RbBiTe2 (P3) by ML-r²SCAN -> mh 1.79 mₑ
Bi6ThO12 (P1) by ML-r²SCAN -> ε∞ 5.73
Al5P3Te3 (Pc) by ML-HSE -> predicted VBM–CBM gap 1.37 eV
SrMg6In6 (Immm) by ML-r²SCAN -> formation enthalpy -0.22 eV/atom
Ba3PtSe2 (Immm) by ML-r2SCAN and r2SCAN+rVV10 -> ε∞ 5.93
interface of InxGa1−xAs (x = 0.5) with In0.5625Al0.3125Ga0.125P (substrate: GaAs(001)) by ML-HSE06 with spin–orbit coupling (remark: this method failed a lab check) -> ΔEv (In0.5Ga0.5As relative to In0.5625Al0.3125Ga0.125P) 0.79 eV
monolayer MoSe2 on TiN(100) by ML-r2SCAN+rVV10 with HSE06 band edges (remark: this method failed a lab check) -> n-type SBH 0.21 eV
SrYSi2 (Amm2) by ML-r²SCAN -> predicted VBM–CBM gap 0.00 eV
Ir(001) on Ni2B(112) (CuAl2 structure) by ML-r2SCAN+rVV10 (remark: this method failed a lab check) -> interfacial work of separation 4.98 J m⁻²
Sr3Al3N5 (P-1) by ML-HSE -> predicted VBM–CBM gap 3.30 eV
Li2BeGeO4(100) (I-4) by ML-r²SCAN -> IP 7.02 eV
Mg32GeC15(30-31) (P-3m1) by ML-r²SCAN -> IP 3.33 eV